| Crystal | Method | Remark | E [GPa] |
|---|---|---|---|
| 48.1Ga2O3·28.1SnO2·23.7GeO2 glass | ML-r2SCAN+rVV10 | a learned potential made the glass | 114 |
| 64.8TeO2·13.6B2O3·21.6SiO2 glass | ML-r2SCAN+rVV10 | a learned potential made the glass | 47.6 |